Surrogate-model predictions

| formula | symmetry | system | theory | remark | result |
|---|---|---|---|---|---|
| α-Al₂O₃ | R3̄c, No. 167 | Fe-C pair (Fe_Al–Cᵢ) | estimated HSE | - | binding energy Eb (positive = bound) for Fe_Al (q = -2) + Cᵢ (q = -2) → (Fe_Al–Cᵢ) (q = -4) -0.26 eV |
| monoclinic HfO₂ | - | B-N pair (B_Hf–Nᵢ) | ML-HSE | - | binding energy Eb (positive = bound) for B_Hf (q = -1) + Nᵢ (q = +1) → (B_Hf–Nᵢ) (q = 0) 2.17 eV |
| 4H-SiC | P63mc | vanadium (V, which isn't a vacancy) on C's site next to interstitial H | ML-HSE | shallow levels aren't counted | acceptor level (0/−) above Ev 2.58 eV |